Approximate values from a learned model for real and hypothetical materials:

Formula & Space group & Method & Remark & Result \\
\hline
Si$_{0.69}$Mg$_{0.31}$O$_{0.95}$N$_{0.49}$ glass & - & ML-r2SCAN with HSE06's shift & a learned potential made the glass; this method failed a lab check & predicted E$_{Tauc}$ 5.30 eV \\
amorphous Si64Ta18B18 oxide & - & ML-r2SCAN with HSE06's shift & a learned potential made the glass; this method failed a lab check & predicted E$_{Tauc}$ 5.56 eV \\
Mg-Pt-Ga compound Mg$_2$PtGa$_3$ & Cmcm & ML-r²SCAN & - & plasma frequency 4.76 eV \\
Fd-3m LaRu2(111) on R-3c Al2O3(0001) & - & ML-r2SCAN+rVV10 & this method failed a lab check & work of separation (WoS) 2.31 J/m^2 \\